Q: What does ML-DFT-HSE06 give for GeLuSe [C2/m]?
A: The estimated E_g is 0.0 eV.

Task: estimate the ML-DFT-HSE06 result for CuMn2Na6O21P6 [P-1].
Answer: estimated E_g 3.4 eV

Q: What does ML-DFT-HSE06 give for C16H18N2O [Cmcm]?
A: The estimated E_g is 3.9 eV.

Task: estimate the ML-DFT-HSE06 result for the strontium manganese iridium oxide SrMnIrO6 [P312].
Answer: estimated E_g 1.8 eV

Task: estimate the ML-DFT-HSE06 result for Ba2Se7TeThTl4 [C2/m].
Answer: estimated E_g 0.9 eV

Task: estimate the ML-DFT-HSE06 result for As8Nb4PdRb3S32 [P1].
Answer: estimated E_g 1.1 eV

Q: What does ML-G0W0 with spin-orbit coupling give for H2LiN2Nd [P2_12_12] (remark: 4f levels left out)?
A: The estimated E_g is 3.8 eV.

Task: estimate the ML-G0W0 with spin-orbit coupling result for CsHf2InO12Rb3TaZr [P3m1].
Answer: estimated E_g 5.4 eV